Calculated results with some random noise added

1. baddeleyite-type HfO₂, (Mg_Hf–Sn_Hf) defect complex: approximate HSE06 hybrid DFT (remark: the host may rearrange around Mg_Hf–Sn_Hf(+2); the host may rearrange around Mg_Hf(+1)) association energy (positive if bound) for (Mg_Hf-Sn_Hf)²⁺ from Mg_Hf⁺ + Sn_Hf⁺ 0.46 eV
2. wurtzite GaN, (Al_Ga–Vac_N) defect complex: approximate HSE06 hybrid DFT association energy (positive if bound) for (Al_Ga-Vac_N)⁺ from Al_Ga⁰ + Vac_N⁺ -0.17 eV
3. 4H-SiC, pair made of a substitutional vanadium impurity at the silicon site and a carbon self-interstitial: approximate HSE06 hybrid DFT association energy (positive if bound) for (vanadium_Si-Cᵢ)⁻ from vanadium_Si⁻ + Cᵢ⁰ 2 eV